* titanium bismuth platinum sulfide TiBi2PtS5 [P6/mmm]: ML-r2SCAN+rVV10 plasma frequency 2.38 eV
* La2ZnO4 [Pnma], (100) surface: ML-r2SCAN+rVV10 surface energy per unit area 0.96 J/m²
* ZnO(10-10) contacted by ZrNi2Si2: ML-r²SCAN specific interfacial energy 0.13 J/m²
* ZnSe/AlAs, strained to GaAs (001): ML-HSE06 with spin–orbit coupling (remark: this method failed a lab check) valence band lineup (ZnSe measured from AlAs) -0.45 eV
* (20-23) MnNi2SeS2 surface [P6_3/mmc], from the bulk band edges: ML-HSE VBM depth below vacuum 5.81 eV
* Al(SO4)F [C2/c]: ML-r²SCAN effective hole mass 3.4 m₀
* Zr on 6H-SiC(0001): ML-r²SCAN specific interfacial energy -0.41 J/m²
* Al0.25Ga0.75Sb/AlAs0.375Sb0.625, strained to InP (001): ML-HSE06 with spin–orbit coupling (remark: this method failed a lab check) valence band lineup (Al0.25Ga0.75Sb measured from AlAs0.375Sb0.625) 0.68 eV
* erbium zinc germanide Er2ZnGe3 [Pnma]: ML-r²SCAN rigidity modulus 51 GPa
* Si0.34375Ge0.65625/Si, strained to Si0.875Sn0.125 (001): ML-HSE06 with spin–orbit coupling (remark: this method failed a lab check) conduction band lineup (Si measured from Si0.34375Ge0.65625) -0.57 eV
* amorphous Fe61B14Co19Hf6: ML-r²SCAN (remark: a learned potential made the glass; the modulus is about 15% above a fully relaxed glass's) Young's modulus 158 GPa
* NdPt2CuGa intermetallic [P4/nmm], (103) face: ML-r²SCAN OOH adsorption energy (r2SCAN) 2.30 eV
* Sr2Mg4Ag3Ni intermetallic [P-4m2]: ML-r²SCAN plasma frequency 4.65 eV
* Fm-3m NaI(100) on Fdd2 Ba3P4(110): ML-r2SCAN+rVV10 (remark: this method failed a lab check) work of separation 0.38 J/m²
* Ag2Sr2TeSF2 [P4mm]: ML-r²SCAN B0 57 GPa
* cesium chromium molybdenum selenide Cs2Cr3Mo3Se8 [P6/mmm]: ML-GGA-PBEsol rigidity modulus 20.7 GPa
* lutetium hafnium carbide LuHf3C4 [Cmmm]: ML-r²SCAN average linear thermal expansion coefficient at room temperature 6.0 ppm/K
* Ba5Sr5Zr2P4N4F4 [P21]: ML-r²SCAN effective hole mass 1.31 m₀
* BaCoTeO6 [C2]: ML-HSE high-frequency dielectric constant ε∞ 4.05
* Ir(111)/LiYF4(101): ML-r2SCAN+rVV10 with HSE06 band edges electron barrier height 5.00 eV
* lanthanum copper aluminum oxide La15Cu16AlO48 [R3]: ML-r²SCAN optical dielectric constant calculated with r2SCAN 13.3
* N2O3 (nitrous anhydride) [P2_12_12_1], (011) face: ML-r2SCAN+rVV10 surface energy per unit area 0.15 J/m²
* hexagonal ZnS(10-10) [4H polytype] deposited on NiBr2(0001): ML-r2SCAN+rVV10 with HSE06 band edges valence band lineup (ZnS measured from NiBr2) 0.62 eV
* Ti4Si2N3 [P63/mmc], neutral Si vacancy, Si-rich: ML-r²SCAN energy of formation 0.31 eV